Task: estimate the ML-r2SCAN+rVV10 result for Pd(111)/β-gallia-structured Al2O3(100) (remark: this method failed a lab check).
Answer: interfacial cleavage energy 0.78 J m⁻²

Q: What does ML-r2SCAN+rVV10 give for BaAuPSe3 [P4cc]?
A: The predicted electronic band gap is 1.04 eV.

Task: estimate the ML-r2SCAN+rVV10 result for I4/m Ga2Te5(101) on a C2/m Ti8Se3(001) substrate (remark: this method failed a lab check).
Answer: work of separation (WoS) 2.19 J m⁻²

Q: What does ML-r2SCAN+rVV10 give for YI3 in bilayer form (remark: this method failed a lab check)?
A: The reversible work of separation per unit interface area is 0.171 J m⁻².

Q: What does ML-HSE06 give for Ti2ZrPb3O9 [Cm]?
A: The static εr is 79.

Q: What does ML-r2SCAN give for Sn2V4N [I4/mmm]?
A: The modulus of rigidity is 62 GPa.

Task: estimate the ML-r2SCAN result for a-Ca59La11Si10Ta20 (remark: a learned potential made the glass).
Answer: ΔEf 0.11 eV/atom

Task: estimate the ML-r2SCAN result for AgSc3C [I4/mcm].
Answer: free-carrier plasma frequency 2.29 eV

Task: estimate the ML-r2SCAN with hybrid band edges result for the a-Zn0.8Ba0.2O/GaN interface (remark: a learned potential made the glass; this method failed a lab check).
Answer: electron barrier height -0.11 eV

Task: estimate the ML-HSE06 result for a Sc2BaSe4(011) slab [Pnma] (from the bulk band edges).
Answer: ionization potential (IP) 5.64 eV

Q: What does ML-r2SCAN+rVV10 give for Sr15Ba5S16O4 [I4]?
A: The bulk modulus B is 54 GPa.

Q: What does ML-r2SCAN+rVV10 give for an AlGaBaTe4(100) slab [P4/nbm]?
A: The ionization potential (IP) is 5.68 eV.

Task: estimate the ML-HSE06+D3 result for Ra10Bi5MnO24 [P-1].
Answer: predicted electronic band gap 0.87 eV

Q: What does ML-r2SCAN+rVV10 with HSE06 band edges give for La_Ge in Ge4Se3S [P-1] (remark: further charges may be stable)?
A: The ε(−/0) − Ev is 1.38 eV.

Task: estimate the ML-r2SCAN result for HfRh on diamond(110).
Answer: interfacial energy σ 3.25 J m⁻²

Q: What does ML-r2SCAN give for (Gd,Ca)Ox-inserted amorphous SiO2/HfO2 (inserted cations: 75% Gd, 25% Ca) (remark: a learned potential made the glass; this method failed a lab check; the HfO2 is largely crystalline)?
A: The ΔVth is -0.592 V.